Estimates for ideal, clean interfaces

| formula | functional | remark | work of separation [J/m²] |
|---|---|---|---|
| film of cubic ScSe(100) on cubic HfIr3(100) | ML-predicted r2SCAN+rVV10 | - | 3.42 |
| Fm-3m LaP(100) on Fm-3m SnF3(100) | ML-predicted r2SCAN+rVV10 | - | 0.85 |
| Pm-3m LaZn(111) on I4/mmm TiGa3(101) | ML-predicted r2SCAN+rVV10 | - | 2.63 |
| film of orthorhombic WP2(010) on cubic PbSe(100) | ML-predicted r2SCAN+rVV10 | this method failed a lab check: work of separation | 0.53 |